Estimates, from a fitted model

ML-estimated formation enthalpy [eV/atom]:
BaNi2 is -0.06
Tl2ReCI7 is -0.19
Cs2NdKBr6 is -2.17
YSCl is -2.52
HoN3 is -0.56
Li3Tb3AlF15 is -4.00
Sn3Bi2 is -0.05
Sr3Br is -0.94
CdHBr is -0.50
Na3AlN2 is -0.61
YN2 is -1.10
BaNa2Te2 is -1.46
TiCo2C is -0.43
Ti0.9Hf0.1N0.93 is -1.80
K3Y5O9 is -3.31
Fe0.37Ga1.63O3 is -2.12